Estimated by a model fitted to DFT

Within estimated HSE06, a pair made of aluminum replacing zinc and aluminum replacing zinc in zinc-blende ZnTe is found to have a binding energy Eb for p-type limit, EF = Ev (> 0 is attractive) of -0.25 eV. Within ML-estimated r2SCAN, oxygen-vacancy-assisted migration of oxygen-site tellurium in corundum Al2O3 (2- charge state) is found to have a migration barrier of 5.28 eV. Interstitial bismuth diffusion in zircon-type HfSiO4 (5+ charge state) was studied in surrogate HSE06, where its migration barrier equals 1.84 eV. Within ML-HSE06, N on C's site next to interstitial Mn in 4H-SiC (P63mc) is found to have a binding energy Eb for N_C⁺¹ + Mn_i⁺² → (N_C-Mn_i)⁺³ (> 0 is attractive) of -0.98 eV. Within estimated HSE06, a pair made of zinc replacing aluminum and an interstitial oxygen atom in wurtzite AlN is found to have a binding energy Eb for neutral pair from neutral constituents (> 0 is attractive) of 0.65 eV. A pair made of arsenic replacing gallium and tellurium replacing oxygen in monoclinic Ga2O3 was studied in estimated HSE06 (remark: shallow levels aren't counted), where its (+2/0) CTL above the VBM equals 2.86 eV. A pair made of scandium replacing zinc and a native gallium interstitial in Ga1 In1 O4 Zn1 (P2/m, #10) (ordered alloy phase) was studied in surrogate HSE06, where its binding energy Eb for Sc_Zn⁺¹ + Ga_i⁺¹ → (Sc_Zn-Ga_i)⁺² (> 0 is attractive) equals -0.24 eV. Ag on Hf's site next to W on Hf's site in HfZrO4 (Pc) (an ordered alloy) was studied in ML-predicted HSE06 (remark: shallow levels aren't counted), where its (0/-1) CTL above the VBM equals 1.46 eV. A pair made of tin replacing silicon and an interstitial lithium atom in sinoite (Si2N2O) was studied in estimated HSE06, where its binding energy Eb for Sn_Si⁰ + Li_i⁺¹ → (Sn_Si-Li_i)⁺¹ (> 0 is attractive) equals 0.29 eV. Within ML-estimated HSE06, Ge on Zn's site next to Mo on Zn's site in wurtzite ZnO (P63mc) is found to have a binding energy Eb for neutral pair from neutral constituents (> 0 is attractive) of 0.22 eV. Interstitial tellurium diffusion in hexagonal La2O3 (2+ charge state) was studied in surrogate r2SCAN, where its migration barrier equals 1.25 eV. Within estimated HSE06, a pair made of niobium replacing tin and tellurium replacing oxygen in rutile SnO2 is found to have a binding energy Eb for neutral pair from neutral constituents (> 0 is attractive) of 0.29 eV. A pair made of an interstitial chromium atom and an interstitial hydrogen atom in c-In2O3 was studied in ML-HSE06 (remark: shallow levels aren't counted), where its (+2/+1) CTL below the CBM equals 0.62 eV. Within ML-predicted HSE06, Cl on O's site next to interstitial Ni in monoclinic ZrO2 (P21/c) (remark: shallow levels aren't counted) is found to have a (+2/+1) CTL above the VBM of 2.92 eV. Within ML-HSE06, a pair made of carbon replacing oxygen and a lanthanum vacancy in rhombohedral LaAlO3 (R-3c, #167) (remark: shallow levels aren't counted) is found to have a (-4/-5) CTL above the VBM of 4.03 eV. Ag on C's site next to interstitial N in C (Fd-3m) was studied in surrogate HSE06 (remark: shallow levels aren't counted), where its (0/-1) CTL above the VBM equals 2.44 eV. Interstitial Be next to interstitial H in monoclinic HfO2 (P21/c) was studied in ML-predicted HSE06, where its binding energy Eb for neutral pair from neutral constituents (> 0 is attractive) equals 2.22 eV. A pair made of chlorine replacing arsenic and silicon replacing arsenic in c-BAs was studied in ML-estimated HSE06 (remark: shallow levels aren't counted), where its (0/-1) CTL above the VBM equals 1.6 eV. A pair made of a substitutional phosphorus atom and an interstitial copper atom in diamond cubic Si was studied in ML-predicted HSE06, where its binding energy Eb for P_Si⁺¹ + Cu_i⁺¹ → (P_Si-Cu_i)⁺² (> 0 is attractive) equals -0.46 eV. Within ML-HSE06, a pair made of tungsten replacing gallium and an interstitial oxygen atom in wurtzite GaN (P63mc, #186) (remark: shallow levels aren't counted) is found to have a (+1/0) CTL above the VBM of 2.27 eV. A pair made of oxygen replacing sulfur and silicon replacing zinc in zinc-blende ZnS was studied in estimated HSE06, where its binding energy Eb for O_S⁰ + Si_Zn⁰ → (O_S-Si_Zn)⁰ (> 0 is attractive) equals 0.84 eV. Within ML-HSE06, a pair made of gallium replacing aluminum and an interstitial nickel atom in zinc-blende AlAs (F-43m, #216) is found to have a binding energy Eb for Ga_Al⁰ + Ni_i⁺² → (Ga_Al-Ni_i)⁺² (> 0 is attractive) of 0.05 eV. Within estimated HSE06, a pair made of boron replacing indium and an interstitial chlorine atom in ZB InP is found to have a binding energy Eb for B_In⁰ + Cl_i⁻¹ → (B_In-Cl_i)⁻¹ (> 0 is attractive) of 0.36 eV. Interstitial cobalt diffusion in bixbyite Y2O3 (3+ charge state) was studied in ML-predicted r2SCAN, where its migration barrier equals 1.79 eV. Within ML-HSE06, gallium-vacancy-assisted migration of gallium-site rhenium in zinc-blende GaAs (2- charge state) is found to have a migration barrier of 2.43 eV. A pair made of hafnium replacing molybdenum and an interstitial iron atom in 2H-MoS2 was studied in estimated HSE06, where its binding energy Eb for Hf_Mo⁻¹ + Fe_i⁺¹ → (Hf_Mo-Fe_i)⁰ (> 0 is attractive) equals 1.62 eV. Within ML-estimated r2SCAN, interstitial tantalum diffusion in fluorite-type CaF2 (2+ charge state) is found to have a migration barrier of 2.46 eV. Within surrogate HSE06, Mn on B's site next to interstitial H in h-BN (P63/mmc) is found to have a binding energy Eb for n-type limit, EF = Ec (> 0 is attractive) of -0.16 eV. Interstitial nickel diffusion in ordered zinc-blende SiGe (neutral charge state) was studied in ML-r2SCAN, where its migration barrier equals 0.57 eV. In on Sn's site next to Li on Sn's site in alpha-SnO (P4/nmm) was studied in estimated HSE06, where its binding energy Eb for neutral pair from neutral constituents (> 0 is attractive) equals 0.18 eV. A pair made of selenium replacing oxygen and tin replacing germanium in tetragonal GeO2 was studied in ML-predicted HSE06, where its binding energy Eb for Se_O⁰ + Sn_Ge⁰ → (Se_O-Sn_Ge)⁰ (> 0 is attractive) equals -0.17 eV. Within ML-HSE06, a pair made of aluminum replacing titanium and hafnium replacing strontium in antiferrodistortive SrTiO3 (remark: shallow levels aren't counted) is found to have a (+3/+1) CTL above the VBM of 0.35 eV.